formula; symmetry; system; method; remark; result
AgFe2InTe4 (silver iron indium telluride); I-42m, tetragonal; -; ML-r2SCAN+rVV10; -; formation energy per atom -0.2 eV per atom
GaAs1−xPx (x = 0.625)/gallium phosphide interface on Al0.8125Ga0.1875P(001); -; -; ML-HSE06 + spin-orbit coupling; this method failed a lab check; valence band discontinuity ΔE_v (positive if higher in GaAs0.375P0.625) 0.3 eV
lithium chloride (100)/BaMg2As2(0001) stack, lattice match 2; -; -; ML-r2SCAN+rVV10 with HSE06 band edges; -; valence band discontinuity ΔE_v (positive if higher in LiCl) -4.0 eV
magnesium tungstate (010)/lanthanum vanadate (001) stack, lattice match 2; -; -; ML-r2SCAN+rVV10 with HSE06 band edges; -; valence band discontinuity ΔE_v (positive if higher in MgWO4) 0.2 eV
Fe2Co4O9 (iron cobalt oxide); C2/m, monoclinic; -; ML-PBE0; -; estimated E_gap 3.7 eV
Ta0.52Zn0.23Zr0.18Si0.07O2.03 glass; -; -; ML-r2SCAN+rVV10; a learned potential made the glass; formation energy E_f -2.9 eV per atom
intermetallic ZrIr4Pt2; P42/mnm, tetragonal; -; ML-DFT-LDA; -; formation energy per atom -0.4 eV per atom
MgS1−xSex (x = 0.6875)/GaAs1−xSbx (x = 0.5) interface on InP(001); -; -; ML-HSE06 + spin-orbit coupling; this method failed a lab check; valence band discontinuity ΔE_v (positive if higher in MgS0.3125Se0.6875) -2.3 eV
Re2B2Ge; P63/mmc, hexagonal; -; ML-r2SCAN meta-GGA; -; bulk modulus K 271 GPa
intermetallic Y14Nb5Sn7Ir14; P1, triclinic; -; ML-r2SCAN meta-GGA; -; formation energy per atom -0.9 eV per atom
silicon tantalum aluminum oxynitride glass (Ta/(Si+Ta+Al) = 0.21, Al/(Si+Ta+Al) = 0.2, N/(N+O) = 0.12); -; -; an ML model of a learned potential; -; density ρ 3.5 g/cm³
Ca2CdO3 (calcium cadmium oxide); C2/c, monoclinic; calcium vacancy diffusion, ion charge: 2, path: the easiest; ML-HSE06 on a learned potential's paths; -; migration energy 1.2 eV
SrCaSn6Sb; Imm2; -; ML-r2SCAN meta-GGA; -; elastic shear modulus 17 GPa
La2ZnPtO6 (lanthanum zinc platinum oxide); P21/c, monoclinic; substitutional chromium impurity at the zinc site (Cr_Zn), in the growth that favours it most; ML-r2SCAN with HSE06 band edges; further charges may be stable; formation energy with the Fermi level at midgap 0.6 eV
NbTlK2RbO3F3; I4mm, tetragonal; -; ML-r2SCAN meta-GGA; -; clamped-ion permittivity ε_∞ computed with the r2SCAN functional 3.2
Al12CdRb4Sb6P4; R-3, rhombohedral; -; ML-r2SCAN meta-GGA; -; average LTC at room temperature excluding isotope scattering, from r2SCAN Boltzmann transport calculations 2.3 W m-1 K-1
intermetallic Gd2Mg3Ni2; Cmmm, orthorhombic; (010) facet; ML-r2SCAN meta-GGA; -; vacuum work function 3.4 eV
anti-K2NiF4-type K4OBr2; -; -; ML-r2SCAN and HSE06; -; static dielectric constant κ 9
NiTe (nickel telluride); Pm-3m, cubic; (210) facet; ML-r2SCAN meta-GGA; -; surface energy 0.3 J m-2
I4/mmm Gd2BiO2(001) on F-43m ZnS(110); -; -; ML-r2SCAN+rVV10 with HSE06 band edges; "this method failed a lab check; 4f levels left out"; n-type Schottky barrier height 0.9 eV
ThRb2Br5I; R3, rhombohedral; -; ML-r2SCAN+rVV10; -; electron band mass 16 m₀
AlGaGeTe3Se2; Pc; -; ML-DFT (PBEsol); -; static dielectric constant κ 12
Nb; -; isolated Ru solute atom; ML-r2SCAN meta-GGA; -; impurity solution energy relative to its pure element -1.1 eV
Ge0.15Te0.3Se0.55 glass; -; -; ML-r2SCAN+rVV10; a learned potential made the glass; E-modulus 15 GPa
Mg4CdHgAs4 (magnesium cadmium mercury arsenide); I4/mmm, tetragonal; -; ML-r2SCANh; -; formation energy per atom -0.5 eV per atom
Fm-3m Al(100) on R3c BiAlO3(11-20); -; -; ML-r2SCAN+rVV10; this method failed a lab check; work of separation 2.2 J m-2
Be23Al3Si8C3N25; R3m; -; ML-r2SCAN meta-GGA; -; bulk modulus K 235 GPa
gallium nitride (10−10) (wurtzite structure) with a zinc(0001) overlayer; -; -; ML-r2SCAN+rVV10 with HSE06 band edges; -; n-type Schottky barrier height 1.2 eV
Al(001) on S-ended Ti2SC(0001) (211 MAX structure); -; -; ML-r2SCAN+rVV10; this method failed a lab check; work of separation 1.6 J m-2
sodium niobate/lead titanate interface on AgNbO3(001); -; -; an ML model of a dielectric-dependent hybrid + spin-orbit coupling; this method failed a lab check; conduction band discontinuity ΔE_c (positive if higher in PbTiO3) 0.2 eV
Y3LuPt4F28 (yttrium lutetium platinum fluoride); P21, monoclinic; -; ML-r2SCAN meta-GGA; -; electron band mass 8 m₀
Ga0.22Ge0.34As0.13S0.31 glass; -; -; ML-r2SCAN+D3; a learned potential made the glass; estimated band gap excluding tail states 1.5 eV